| formula | space group | theory | K_0 [GPa] |
|---|---|---|---|
| Cs2Pu2O7 | C2/m | ML-r2SCAN+U | 51.2 |
| tetragonal Al₄Pd₂ThTe₈ | I4̄, #82 | ML-r2SCAN+rVV10 | 43.5 |